Properties predicted by machine learning (not simulated directly)

We ran ML-DFT (r2SCAN) on glassy Co0.42Mo0.3Ni0.28 (remark: a learned potential made the glass) and found that its formation energy E_f is 0.19 eV atom⁻¹. When Ta0.79Zr0.21Ox glass is calculated with ML-r2SCAN+rVV10 (remark: a learned potential made the glass), the formation energy E_f is -3.15 eV atom⁻¹. When Al0.29Zr0.28Ta0.24Nb0.19Ox glass is calculated with ML-r2SCAN+rVV10 (remark: a learned potential made the glass), the formation energy E_f is -3.21 eV atom⁻¹. When Si0.78Hf0.12B0.1 glass (ρ = 2.176 g/cm³) is calculated with ML-r2SCAN+rVV10 (remark: a learned potential made the glass), the formation energy E_f is 0.15 eV atom⁻¹. We ran ML-r2SCAN+rVV10 on amorphous Y37Al32Si31 oxide (remark: a learned potential made the glass) and found that its formation energy E_f is -3.40 eV atom⁻¹. When Hf0.79Al0.16Zr0.05Ox glass is calculated with ML-r2SCAN+rVV10 (remark: a learned potential made the glass), the formation energy E_f is -3.65 eV atom⁻¹. When amorphous B45N44W11 is calculated with ML-DFT (r2SCAN) (remark: a learned potential made the glass), the formation energy E_f is -1.01 eV atom⁻¹. We ran ML-r2SCAN+rVV10 on Hf0.58Zr0.35Mg0.07Ox glass (remark: a learned potential made the glass) and found that its formation energy E_f is -3.67 eV atom⁻¹. We ran ML-r2SCAN+rVV10 on indium magnesium oxynitride glass (In0.73Mg0.27O0.668N0.464) (remark: a learned potential made the glass) and found that its formation energy E_f is -1.29 eV atom⁻¹. When Sr0.58La0.42Ox glass is calculated with ML-r2SCAN+rVV10 (remark: a learned potential made the glass), the formation energy E_f is -3.21 eV atom⁻¹. We ran ML-r2SCAN+rVV10 on amorphous Fe57Si43 oxide (remark: a learned potential made the glass) and found that its formation energy E_f is -2.54 eV atom⁻¹. We ran ML-r2SCAN+rVV10 on Sb0.47S0.38Se0.15 glass (remark: a learned potential made the glass) and found that its formation energy E_f is -0.14 eV atom⁻¹. We ran ML-DFT (r2SCAN) on glassy Ni0.87B0.13 (remark: a learned potential made the glass) and found that its formation energy E_f is 0.04 eV atom⁻¹. When amorphous Fe78P15Ta7 is calculated with ML-DFT (r2SCAN) (remark: a learned potential made the glass), the formation energy E_f is -0.06 eV atom⁻¹. We ran ML-r2SCAN+rVV10 on Zn0.68In0.18Hf0.14Ox glass (remark: a learned potential made the glass) and found that its formation energy E_f is -1.98 eV atom⁻¹. When amorphous Co81Ta15P4 is calculated with ML-DFT (r2SCAN) (remark: a learned potential made the glass), the formation energy E_f is 0.02 eV atom⁻¹. When glassy Si<sub>52</sub>C<sub>39</sub>H<sub>9</sub> (mass density 2.205 g cm⁻³) is calculated with ML-r2SCAN+rVV10 (remark: a learned potential made the glass), the formation energy E_f is 0.28 eV atom⁻¹. When glassy Co0.76Y0.16Hf0.08 is calculated with ML-DFT (r2SCAN) (remark: a learned potential made the glass), the formation energy E_f is -0.01 eV atom⁻¹. We ran ML-r2SCAN+rVV10 on Zr0.56Te0.23Ti0.11Nb0.1Ox glass (remark: a learned potential made the glass) and found that its formation energy E_f is -2.95 eV atom⁻¹. When amorphous Ti91Sc9 oxide is calculated with ML-r2SCAN+rVV10 (remark: a learned potential made the glass), the formation energy E_f is -3.34 eV atom⁻¹. We ran ML-r2SCAN+rVV10 on glassy Hf0.93Ti0.07 (ρ = 3.098 g/cm³) (remark: a learned potential made the glass) and found that its formation energy E_f is 0.35 eV atom⁻¹. We ran ML-r2SCAN+rVV10 on B0.56Si0.3Zn0.14Ox glass (remark: a learned potential made the glass) and found that its formation energy E_f is -2.56 eV atom⁻¹. When amorphous Al67Mg20La8Nb5 oxide is calculated with ML-r2SCAN+rVV10 (remark: a learned potential made the glass), the formation energy E_f is -3.22 eV atom⁻¹. When Se0.71Ge0.15Te0.14 glass is calculated with ML-r2SCAN+rVV10 (remark: a learned potential made the glass), the formation energy E_f is -0.05 eV atom⁻¹.